Crystal  Space group  Theory  Predicted electronic band gap [eV]
CsNaBr3  R3  ML-DFT-HSE06  2.57
FeRbAg2Se2S2  P1  ML-DFT-HSE06  0.53
Zn4Hg8Mg4OTe15  P1  ML-G0W0 with spin-orbit coupling  0.94
TlSc5Se8  C2/m  ML-DFT-HSE06  1.91